ML estimates for possibly hypothetical materials:

ML-r2SCAN run on PtRaTeO₆ (P312) finished: cohesive energy per atom = 4.44 eV per atom
ML-r2SCAN run on PdAgF₄ (P2₁/c) finished: estimated slope of Eg versus the natural logarithm of volume = 0.88 eV
ML-r2SCAN and r2SCAN+rVV10 run on In₂Mg₃Se₆ (C2/m) finished: real part of the refractive index = 2.77
ML-r2SCAN run on Sb₆Zn₂In (Immm) finished: solar absorptivity of the opaque material = 37.7 %